Neural-network predictions for known or invented materials (not simulated directly).

Compound; Space group; System; Method; Remark; Result
orthorhombic Ce₄NTe₃Cl₃; #36; (100)-oriented surface; ML-r2SCAN; -; surface energy 0.3 J/m²
HfTa2; P63/mmc; (11-28) surface; ML-r2SCAN; -; work function 3.7 eV
Ag₉₀As₅In₅ amorphous alloy; -; -; ML-r²SCAN+rVV10; a learned potential made the glass; formation energy 0.0 eV/atom
orthorhombic Sc₅Pd₆In; #71; -; ML-r2SCAN; -; shear modulus 36 GPa
largely disordered Tc3Zr on amorphous HfO2 with 4.5 O/nm² between them; -; -; ML-r2SCAN; a learned potential made the glass; unrelaxed work of separation 3.7 J/m²
Al(100) (Fm3̄m)/RbHgF₃(100) (Pm3̄m) contact; -; -; ML-r²SCAN+rVV10 with HSE06 band edges; this method failed a lab check; electron barrier -0.3 eV
monoclinic Cu₂InAl₃P₂Se₄; #5; -; ML-r²SCAN+rVV10; -; shear modulus 34 GPa
monoclinic calcium dichromate; #4; -; ML-r2SCAN; -; formation energy -2.2 eV per atom
rhombohedral CsPaS₃; #167; -; ML-r²SCANh; without LO-TO splitting; highest zone-center phonon 373 cm⁻¹
a-Si₀.₅₃Al₀.₄₇OxNy (N/(N+O) = 0.42); -; -; ML-r²SCAN+rVV10; a learned potential made the glass; density 2.9 g/cm³
crystalline V3ZrC4 on amorphous HfO2; -; -; ML-r2SCAN; "a learned potential made the glass; this method failed a lab check"; effective work function 4.4 eV
ZrB₁₂(110) (Fm3̄m)/Nd₂O₂Te(103) (I4/mmm) contact; -; -; ML-r²SCAN+rVV10 with HSE06 band edges; "this method failed a lab check; 4f levels left out"; electron barrier 0.9 eV
tetragonal Y₁₀Te₈RuRh; #139; paired Rh-on-Te and Te-on-Rh antisites, charge: 0; ML-r2SCAN; -; energy to exchange two nearby atoms 2.0 eV
amorphous Y₂O₃-doped WO₃ (24.2 mol% Y₂O₃); -; -; ML-r²SCAN with HSE06's shift; "a learned potential made the glass; this method failed a lab check"; estimated Tauc gap 4.3 eV
TaO₂(110) (P4₂/mnm)/SrO₂(001) (I4/mmm) contact; -; -; ML-r²SCAN+rVV10 with HSE06 band edges; this method failed a lab check; electron barrier 3.4 eV
a-B₂O₃-SiO₂-SrO (41.1 mol% SiO₂ and 17 mol% SrO, balance B₂O₃); -; -; ML-r2SCAN; a learned potential made the glass; static dielectric constant 5.0
Au3PS4; Pmn21; P and S on each other's sites, charge: 0; ML-r2SCAN; -; energy to exchange two nearby atoms 2.7 eV
GdMg14ZrMn13; P6mm; (30-31) surface; ML-r2SCAN; -; work function 3.6 eV
monoclinic C₁₃H₁₀NO₂P; #5; paired N-on-C and C-on-N antisites, charge: 0; ML-r2SCAN; -; energy to exchange two nearby atoms 0.3 eV
tetragonal Rh₅Cu₂GaB₂; #127; -; ML-r2SCAN; -; estimated band gap 0.0 eV
rhombohedral Bi₃O₃(PO₄); #160; -; ML-HSE06; -; electronic permittivity 4.4
orthorhombic MnAu₃Al; #63; (001)-oriented surface; ML-PBEsol; -; surface energy 1.2 J/m²
trigonal La₆Zr₂NO; #147; -; ML-PBEsol; -; phonon-limited resistivity at 300 K 129 μΩ cm
CuIr2RhSF7; Cm; Ir and Rh on each other's sites, charge: 0; ML-r2SCAN; -; energy to exchange two nearby atoms 0.0 eV
hexagonal BaCdSn; #189; (112̄1)-oriented surface; ML-r2SCAN; -; surface energy 0.6 J/m²
monoclinic BaMnTeF; #5; (101̄)-oriented surface, from the bulk band edges; ML-HSE06; -; ionization energy 4.3 eV
rhombohedral SrAl₂O(BO₃)₂; #155; -; ML-PBE0; -; static dielectric constant 5.4
tetragonal MgZnS₂; #115; N substituting for S (N_S); ML-HSE06; further charges may be stable; transition level above valence band (0/-1) 0.9 eV
InAs0.0625P0.9375/Al0.25Ga0.75As0.375Sb0.625 on InAs0.6875P0.3125(001); -; -; ML-HSE06 + SOC; this method failed a lab check; hole barrier from the first layer into the second -0.7 eV
cubic Pt₇Te; #225; -; ML-r²SCAN+rVV10; -; plasma frequency 3.8 eV
Ca₃Au on ZnS(001); -; -; ML-r2SCAN; -; interface energy -2.8 J/m²
SrYH5; P21/c; -; ML-r2SCAN; -; hole mass 0.6 m_e